Approximate values from a learned model

Q: What does ML-r2SCAN meta-GGA give for RhHg2Gd in Fm-3m?
A: The net magnetization is 0.007 T.

Task: estimate the ML-r2SCAN meta-GGA result for Rh4CoFeS8 in P-6m2.
Answer: net magnetization 0.007 T

Q: What does ML-r2SCAN+U give for GdMnBO5 in P4/nmm?
A: The net magnetization is 0.002 T.

Q: What does ML-r2SCAN meta-GGA give for AuMnGd in P-62m?
A: The net magnetization is 0.010 T.

Q: What does ML-r2SCAN meta-GGA give for RhFe7Al5Ti2 in C2/m?
A: The net magnetization is 0.005 T.

Task: estimate the ML-r2SCAN meta-GGA result for Au5NiHo in P4/mmm (remark: 4f moments left out).
Answer: net magnetization 0.011 T

Q: What does ML-revTPSS give for Ni3FeAl6Zr2 in Cmcm?
A: The net magnetization is 0.009 T.

Task: estimate the ML-r2SCAN+U result for Fe4NaB2N2O10 in P2_1.
Answer: net magnetization 0.003 T